Predictions of a model fitted to DFT for real and hypothetical materials.

| Crystal | Space group | Case | Functional | Result |
|---|---|---|---|---|
| Ti2ON2 | No. 139 | temperature: 300 K | ML-r²SCAN | lattice thermal conductivity κl in the absence of isotopic disorder 22.2 W/m-K |
| PdS2 | No. 166 | - | ML-r²SCAN | r2SCAN high-frequency relative permittivity 16.8 |
| MoPd6Ga | No. 123 | - | ML-r²SCAN | predicted bandgap energy 0.00 eV |
| (101)-oriented Zr3AlAs2Si3 surface | No. 43 | - | ML-r²SCAN | surface formation energy 1.43 J m-2 |